Approximate values from a learned model for possibly hypothetical materials:

formula & space group & method & remark & result \\
\hline
monoclinic Sc4NiS3 & P2/c & ML-r²SCAN & - & smallest principal Drude plasma energy ħω_p 1.69 eV \\
orthorhombic BaYAuSe2S & Cmcm & ML-r2SCAN+rVV10 & - & electron density-of-states effective mass 0.83 mₑ \\
rhombohedral Ti24CuNi4Bi3 & R3m & ML-r²SCAN & - & energy of cohesion 4.57 eV per atom \\
ZrGa14Si7O37 & Cm & ML-r2SCAN and r2SCAN+rVV10 & - & highest infrared-active longitudinal optical mode frequency 1116 cm-1 \\
hexagonal LaAl5 & P6/mmm & ML-r²SCAN & - & elastic modulus c13 53 GPa \\
orthorhombic Tm2InSbO7 & Imma & ML-r²SCAN & - & F_vib including zero-point energy at 298 K 33 meV atom⁻¹ \\
CuAu(101) on Al-ended Ti2AlN(0001) (211 MAX structure) & - & ML-r2SCAN+rVV10 & this method failed a lab check & θc 3 degrees \\
monoclinic CrVF5 & P21/c & ML-r2SCAN+U shifted to the HSE06 gap & - & direct optical absorption coefficient α at λ = 589 nm 0.0 per μm \\